Values estimated by a neural network for known or invented materials (not first-principles results)

With an ML model of the study of a defect (r2SCAN, against HSE06's band edges), we obtain for a rhodium substitutional on titanium ($\mathrm{Rh_{Ti}}$) in cubic Zn$_2$Ti$_3$O$_8$ (remark: further charges may be stable) a defect formation energy (DFE) with E$_F$ at the center of the band gap, under defect-favoring growth conditions of 0.81 eV.